These calculated values have been blurred a little, so none is exact

We ran approximate HSE06 on Si substituting for Hf and the Sr-on-Hf substitution side by side in m-HfO2 (remark: the host may rearrange around Si_Hf–Sr_Hf(0); the host may rearrange around Sr_Hf(0)) and found that its energy lowering upon pairing, Si_Hf(0) + Sr_Hf(0) → Si_Hf–Sr_Hf(0) is 2.13 eV.